Neural-network predictions for real and hypothetical materials (not simulated directly).

Pnma Ca2Ge(100) on Pnma CaSnO3(100) by ML-r²SCAN+rVV10 with HSE06 band edges => band offset VBM(Ca2Ge) − VBM(CaSnO3) 4.11 eV
P-4m2 HgCdTe2(001) [zincblende (100)] on P-3m1 CaMg2N2(0001) by ML-r²SCAN+rVV10 with HSE06 band edges => band offset VBM(HgCdTe2) − VBM(CaMg2N2) -0.25 eV
Cu3PSe4(010) grown on InP(110) by ML-r²SCAN+rVV10 with HSE06 band edges => band offset VBM(Cu3PSe4) − VBM(InP) 0.39 eV
FeP2(010) grown on MgSiAs2(101) by ML-r²SCAN+rVV10 with HSE06 band edges => band offset VBM(FeP2) − VBM(MgSiAs2) -0.49 eV
LaYO3(110) grown on GdTaO4(010) by ML-r²SCAN+rVV10 with HSE06 band edges (remark: 4f levels left out) => band offset VBM(LaYO3) − VBM(GdTaO4) 1.21 eV
Si2CN4(100) grown on trigonal SiO2(10-10) by ML-r²SCAN+rVV10 with HSE06 band edges => band offset VBM(Si2CN4) − VBM(SiO2) 2.10 eV
AgScO2(0001) grown on Bi2Al4O9(100) by ML-r²SCAN+rVV10 with HSE06 band edges => band offset VBM(AgScO2) − VBM(Bi2Al4O9) 1.09 eV
SrMg2N2(0001) grown on CdTe(110) by ML-r²SCAN+rVV10 with HSE06 band edges => band offset VBM(SrMg2N2) − VBM(CdTe) 0.24 eV
hexagonal GaN(10-10) grown on SrTiO3(100), coincidence cell 2 by ML-r²SCAN+rVV10 with HSE06 band edges => band offset VBM(GaN) − VBM(SrTiO3) 1.05 eV
MgBr2(0001) grown on rhombohedral InSe(0001), coincidence cell 2 by ML-r²SCAN+rVV10 with HSE06 band edges => band offset VBM(MgBr2) − VBM(InSe) -2.28 eV
PbBr2(001) grown on Sb2Te2Se(0001) by ML-r²SCAN+rVV10 with HSE06 band edges => band offset VBM(PbBr2) − VBM(Sb2Te2Se) -1.96 eV
SrTe(100) grown on AgInSe2(110), coincidence cell 2 by ML-r²SCAN+rVV10 with HSE06 band edges => band offset VBM(SrTe) − VBM(AgInSe2) 0.13 eV
InSe(0001) [P63/mmc] grown on Si(110), coincidence cell 4 by ML-r²SCAN+rVV10 with HSE06 band edges => band offset VBM(InSe) − VBM(Si) 0.07 eV
MgCl2(0001) grown on cubic LaAlO3(110), coincidence cell 3 by ML-r²SCAN+rVV10 with HSE06 band edges => band offset VBM(MgCl2) − VBM(LaAlO3) -1.74 eV
Fm-3m PbF2(110) on F-43m GaP(100), fit 2 by ML-r²SCAN+rVV10 with HSE06 band edges => band offset VBM(PbF2) − VBM(GaP) -2.98 eV
BaO(100) grown on BaSnO3(100) by ML-r²SCAN+rVV10 with HSE06 band edges => band offset VBM(BaO) − VBM(BaSnO3) 0.71 eV